Machine-learning estimates, not calculations

compound; functional; remark; work of separation [J m⁻²]
tetragonal Y₂BiO₂ (103)/hexagonal LaGa₂ (0001) interface; ML-estimated r2SCAN+rVV10; -; 1.6
R-3m PdCoO2(01-15) on Fd-3m Ge(100); ML-estimated r2SCAN+rVV10; this method failed a lab check: work of separation; 2.5
tetragonal Cu₂S (101)/B1 LiF (100) interface; ML-estimated r2SCAN+rVV10; -; 0.2
P4/mmm TiAlN2(110) [rock salt (100)] on Pca21 PtGeSe(100); ML-estimated r2SCAN+rVV10; this method failed a lab check: work of separation; 1.9
V (110)/Nb₂O₅ (100) interface; ML-estimated r2SCAN+rVV10; this method failed a lab check: a work of adhesion's change between two substrates; 3.9
γ-Ni (111)/cubic SrF₂ (111) interface; ML-estimated r2SCAN+rVV10; this method failed a lab check: work of separation; 0.6
I4/mmm WSi2(101) on I-42d CuGaSe2(101); ML-estimated r2SCAN+rVV10; this method failed a lab check: work of separation; 1.3
hexagonal Ho (101̄1)/orthorhombic YSi (111) interface; ML-estimated r2SCAN+rVV10; -; 2.2
hexagonal PtSb (101̄1)/hexagonal BN (0001) interface; ML-estimated r2SCAN+rVV10; this method failed a lab check: work of separation; 0.4
hexagonal Zr (0001)/orthorhombic Ag₂SO₄ (001) interface; ML-estimated r2SCAN+rVV10; this method failed a lab check: work of separation; 3.4
rhombohedral Sb (0001)/orthorhombic YSi (010) interface; ML-estimated r2SCAN+rVV10; -; 1.2
orthorhombic WP₂ (010)/tetragonal Sn (100) interface; ML-estimated r2SCAN+rVV10; -; 1.2
bct In (110)/orthorhombic SrZnO₂ (001) interface; ML-estimated r2SCAN+rVV10; this method failed a lab check: work of separation; 1
NiAl (110)/NiSi₂ (111) interface; ML-estimated r2SCAN+rVV10; this method has passed no lab check, and failed one on pairs that react; 2.5
cubic ZrN (100)/cubic LaRu₂ (111) interface; ML-estimated r2SCAN+rVV10; -; 2.2
tetragonal Ni₃P (101)/trigonal Se (101̄0) interface; ML-estimated r2SCAN+rVV10; this method failed a lab check: work of separation; 2.1
tetragonal Nb₄O₅ (100)/cubic AgSbF₆ (110) interface; ML-estimated r2SCAN+rVV10; this method failed a lab check: work of separation; 3.9
tetragonal CuAu (101)/rhombohedral Bi₂Te₃ (0001) interface; ML-estimated r2SCAN+rVV10; this method failed a lab check: work of separation; 0.8
γ-Ni (111)/orthorhombic Ag₂BaSnSe₄ (010) interface; ML-estimated r2SCAN+rVV10; this method failed a lab check: work of separation; 1.7
C2/m Gd3BiO3(100) on P4/nmm CaHCl(001); ML-estimated r2SCAN+rVV10; -; 0.5
cubic RuAl (110)/γ-Mg₂GeO₄ (110) interface; ML-estimated r2SCAN+rVV10; this method failed a lab check: work of separation; 1.9
orthorhombic HfTe₅ (010)/hexagonal YGa₂ (112̄0) interface; ML-estimated r2SCAN+rVV10; -; 1.1
monoclinic Pt₅Se₄ (001)/cubic SrTiO₃ (100) interface; ML-estimated r2SCAN+rVV10; this method failed a lab check: work of separation; 0.8
cubic ZrMo₂ (100)/orthorhombic MgGeN₂ (010) interface; ML-estimated r2SCAN+rVV10; this method failed a lab check: work of separation; 3.3